Estimates, from a fitted model

# ML-estimated band gap [eV]; ML-estimated room-temperature thermal conductivity [W/(cm K)]; ML-estimated volume modulus [GPa]; ML-estimated Debye temperature [K]
PAsO<sub>6</sub>: 4.82 0.082 71 530
Si<sub>3</sub>B<sub>2</sub>N<sub>6</sub>: 5.31 0.319 196 960
Na<sub>2</sub>Cd<sub>0.8</sub>Hg<sub>0.2</sub>Se<sub>2</sub>: 2.17 0.0085 29.9 200
ZnRb<sub>2</sub>Te<sub>2</sub>: 3.08 0.0089 17.8 140
Li<sub>6</sub>P<sub>2</sub>N<sub>3</sub>Cl<sub>7</sub>: 5.15 0.0157 26.2 330
Ni<sub>0.96</sub>Nb<sub>0.04</sub>O: 3.70 0.169 189 590
BaTe0.9O0.1: 2.92 0.0198 33.4 160
orthorhombic LiSb<sub>3</sub>Si<sub>2</sub> (space group Cmc2<sub>1</sub>): 0.94 0.077 44.4 260